Output of a DFT surrogate for possibly hypothetical materials

Calculations on a Mg2Er contact to AlGaAs2(110) with ML-r²SCAN yield an interface energy of -0.89 J/m².
Calculations on K2MgSiO4 (space group Pca21) with ML-r2SCAN+rVV10 yield a bulk modulus of 67 GPa.
With ML-GGA-PBEsol, we obtain for the (310) surface of α-ThSi2 a surface energy of 1.09 J/m2.
Calculations on Sr2HfTi2Zn4O12 (space group No. 10) with ML-r²SCAN yield a bulk modulus of 135 GPa.
With ML-r²SCAN, we obtain for Na2CdSi2PdS8 (space group No. 9) a bulk modulus of 28.9 GPa.
Calculations on ZnInAsO (space group No. 12) (at 300 kelvin) with ML-r2SCAN+rVV10 yield an isotopically pure lattice thermal conductivity of 3.7 W/(m K).
Calculations on amorphous As42La33Sc25 oxynitride with 20% N with ML-HSE (remark: a learned potential made the glass) yield an estimated gap with tail states of 3.95 eV.
With ML-r2SCAN+rVV10, we obtain for Ge(BCl4)2 (space group No. 12) a mean electron mass of 1.52 m_e.
Calculations on Bi(0001) on LaAlO3(10−10) (rhombohedral perovskite structure) with ML-r2SCAN+rVV10 (remark: this method failed a lab check) yield a work of separation of 0.35 J/m².
Calculations on CoSb on amorphous ZrO2 with 2 O/nm² between them with ML-r²SCAN (remark: a learned potential made the glass) yield a unrelaxed work of separation of 1.14 J/m².
With ML-r²SCAN, we obtain for amorphous Si86Co14 oxide (remark: a learned potential made the glass) a static dielectric constant of 4.25.
Calculations on Ti3Nb3W2S16 (space group C2/m) with ML-optB86b-vdW yield an estimated band gap of 0.00 eV.
Calculations on K2LaHgNAs (space group P21) with ML-r²SCAN yield a bulk modulus of 25.4 GPa.
Calculations on barium manganese oxide (Ba4Mn2O) (space group No. 11) with ML-r2SCAN+rVV10 yield an energy of formation of -0.69 eV/atom.
Calculations on the (301) surface of CoPd2Te2 (space group Ibam) with ML-RPBE yield an adsorption energy of N by RPBE of 1.86 eV.
Calculations on the (0001) surface of indium arsenide (In5As6) (space group No. 160) with ML-RPBE yield an adsorption energy of H by RPBE of -0.29 eV.
Calculations on S vacancy in In2Se2S (space group R3m) (in the growth that favours it most) with ML-r2SCAN+rVV10 with HSE06 band edges (remark: further charges may be stable) yield a formation energy with Fermi level in mid gap of 0.55 eV.
With ML-r²SCAN, we obtain for the (0001) surface of CaLa2Rh (space group P63/mmc) a surface energy of 0.48 J/m2.
With ML-r2SCAN+rVV10 with HSE06 band edges, we obtain for the Au(110)/1L-PtTe2 contact (remark: this method failed a lab check) an electron barrier of 0.74 eV.
With ML-r2SCAN with HSE06 band edges, we obtain for a ZrGe contact to Cd2SeTe(110) (remark: this method failed a lab check) an electron barrier of -0.19 eV.
With ML-r²SCAN, we obtain for the (101) surface of K4Cu2SbPS8 (space group No. 81) a surface energy of 0.25 J/m2.
With ML-r²SCAN, we obtain for CaAl2Ge2O8 (space group No. 4) a static permittivity of 6.6.
Calculations on the (100) surface of ZnP2Cl (space group No. 14) with ML-r2SCAN+rVV10 yield an ionization energy of 6.02 eV.
With ML-r2SCAN with HSE06 band edges, we obtain for a Pd2Ge contact to Si(110) (remark: this method failed a lab check) an electron barrier of 0.58 eV.